Surrogate-model predictions for known or invented materials

ML-r²SCAN+rVV10 run on Ag3 Ca3 Ge2 S6 Se5 Y3 (Cmcm, no. 63) finished: electron effective mass m* = 0.54 m_e
ML-r2SCAN meta-GGA run on La2Au2Hg intermetallic (P4/mbm, no. 127), (210) surface plane finished: surface energy γ = 0.90 J/m^2
ML-HSE06 hybrid DFT run on Bi2 F2 O9 Rb2 Se3 (Cm, no. 8), Cl dopant on an O site (remark: further charges may be stable) finished: trap level Et − Ev (0/−1) = 2.67 eV
ML-r²SCAN+rVV10 with HSE06 band edges run on rhombohedral SrSn2As2(0001) on top of orthorhombic Rh2O3(100) (remark: this method failed a lab check) finished: n-type Schottky barrier height = 1.17 eV
ML-r2SCAN meta-GGA run on F1 S1 Sm1 (P4/nmm, no. 129), F/S site exchange, charge: 0 finished: formation energy of a close antisite pair = 2.26 eV
ML-r²SCAN+rVV10 with HSE06 band edges run on I4/mcm CuAl2(101) on P4mm BaTiO3(210) (remark: this method failed a lab check) finished: n-type Schottky barrier height = 0.04 eV
ML-r²SCAN0 run on Mg1 O5 Se2 (Pbcn, no. 60) finished: total (electronic + ionic) dielectric constant = 7.9
ML-r2SCAN meta-GGA run on Zr8Sn4CH3 (P-3m1, no. 164) finished: room-temperature resistivity = 29.4 μΩ·cm
ML-r²SCAN0 run on La2 Lu1 O6 Y1 (P-1, no. 2) finished: electronic part of the relative permittivity (εel) = 3.72
ML-r²SCAN+rVV10 run on amorphous S32Te46Ge22 (remark: a learned potential made the glass) finished: formation energy per atom = -0.08 eV atom⁻¹
ML-r²SCAN with HSE06 band edges run on YIn3/diamond(110) metal-semiconductor junction (remark: this method failed a lab check) finished: n-type Schottky barrier height = 4.14 eV
ML-r²SCAN+rVV10 run on Br3 Cs7 Ge6 In6 O23 (Pba2, no. 32) finished: hole effective mass mh* = 8.8 m_e
ML-r2SCAN meta-GGA run on Pd7Au4Hg intermetallic (P-1, no. 2), (110) surface plane finished: energy of adsorption of CH3 (r²SCAN meta-GGA) = 0.69 eV
ML-HSE06 hybrid DFT run on NaBaAlS3 (Pnma) finished: electronic part of the relative permittivity (εel) = 4.12
an ML model of a learned potential run on melt-quenched amorphous GeTeSe (atomic ratio Ge:Te:Se = 13:79:8) finished: dens. = 5.40 g/cm³
ML-r2SCAN meta-GGA run on Zn3Fe8Cd intermetallic (R3m, no. 160), (01-15) surface plane finished: surface energy γ = 1.75 J/m^2
ML-PBE0 run on Mo4SiO8 (F-43m), O vacancy (remark: further charges may be stable) finished: trap level Et − Ev (+1/0) = 0.87 eV
ML-HSE06 + SOC run on In0.125Al0.75Ga0.125Sb/Al0.625Ga0.375As0.0625Sb0.9375 heterostructure, coherently strained to (001)-oriented Al0.4375Ga0.5625Sb (remark: this method failed a lab check) finished: conduction band discontinuity ΔEc (positive if higher in the second layer) = -0.04 eV
ML-r2SCAN meta-GGA run on NaLiZrSe3 (P21/m), Na and Li on each other's sites, charge: 0 finished: formation energy of a close antisite pair = 0.37 eV
ML-HSE06 hybrid DFT run on Zr2(C2O4)3·6H2O (P-1, no. 2), (112) surface plane, from the bulk band edges finished: ionization potential (IP) = 8.09 eV
ML-r²SCAN+rVV10 run on melt-quenched amorphous Si–La–O–N (28.6 at.% Si, 12.9 at.% La, 22.2 at.% O and 36.3 at.% N) (remark: a learned potential made the glass) finished: tensile modulus = 126 GPa
ML-r2SCAN meta-GGA run on C12H14O4S (P21, no. 4) finished: average LTC at 300 K excluding isotope scattering, from r2SCAN Boltzmann transport calculations = 1.27 W/mK
ML-r²SCAN with HSE06 band edges run on B2 Be2 O5 (Ima2, no. 46), B-on-Be antisite defect (remark: further charges may be stable) finished: trap level Et − Ev (+1/0) = 5.26 eV
ML-r²SCAN+rVV10 run on melt-quenched amorphous Hf–Si–Al–Zr–O (12.4 at.% Hf, 10 at.% Si, 7.3 at.% Al, 4.8 at.% Zr and 65.5 at.% O) (remark: a learned potential made the glass) finished: dens. = 5.58 g/cm³